crystal	space group	system	method	median lifetime (heat carriers) [ps]
MnHfNa2F8	No. 5	calculated at 300 K	ML-DFT (r2SCAN)	2.58
CdCu2GeTeSe3	No. 8	calculated at 300 K	ML-DFT (r2SCAN)	56
SrCaHfSnN4	P1	at 300 K	ML-DFT (r2SCAN)	10.5
Ni3Sr2O8	No. 12	calculated at 300 K	ML-r2SCAN+U	17.0
Na8SiP4	No. 227	calculated at 300 K	ML-DFT (r2SCAN)	7.2
Na3Mg2WO6	Cm	at 300 K	ML-r2SCAN+U	7.1
OsCu4TlCa2Li4O12	No. 147	calculated at 300 K	ML-DFT (r2SCAN)	6.9
LiCr5S8	Cm	at 300 K	ML-DFT (r2SCAN)	18.3
Na2LaO2(OH)	Pnma	at 300 K	ML-DFT (r2SCAN)	2.80
Al2PbS4	No. 66	calculated at 300 K	ML-DFT (r2SCAN)	1.15
HgRbO	No. 139	calculated at 300 K	ML-DFT (r2SCAN)	11.0
Ac6Nd2SO14	Imm2	at 300 K	ML-DFT (r2SCAN)	9.9
Co2NbMg8SbO16	No. 1	calculated at 300 K	ML-r2SCAN+U	13.1
BeRb4O3	No. 2	calculated at 300 K	ML-DFT (r2SCAN)	4.4
RhNiS4O12	No. 49	calculated at 300 K	ML-r2SCAN+U	5.9
MgMn2As2	I4/mmm	at 300 K	ML-DFT (r2SCAN)	3.27